Estimated by a model fitted to DFT

I4/mmm Mn3Ga(001) on Im-3m K(100)
functional: surrogate r2SCAN+rVV10
work of separation: 0.86 J m-2

Cu3Sn(100) grown on Ta6S(100)
functional: surrogate r2SCAN+rVV10
work of separation: 2.82 J m-2

Nb5Si3(110) grown on LiPd(10-10)
functional: surrogate r2SCAN+rVV10
work of separation: 3.5 J m-2

NbP(001) grown on TiB2(10-12)
functional: surrogate r2SCAN+rVV10
work of separation: 3.9 J m-2

InTe(110) grown on AgAlTe2(101)
functional: surrogate r2SCAN+rVV10
remark: this method failed a lab check: work of separation
work of separation: 0.48 J m-2

TiIr3(110) grown on RbF(100)
functional: surrogate r2SCAN+rVV10
remark: this method failed a lab check: work of separation
work of separation: 0.63 J m-2

TaON(100) grown on IrF3(01-12)
functional: surrogate r2SCAN+rVV10
work of separation: 2.14 J m-2

ZrIr3(100) grown on Cr3C2(001)
functional: surrogate r2SCAN+rVV10
work of separation: 6.21 J m-2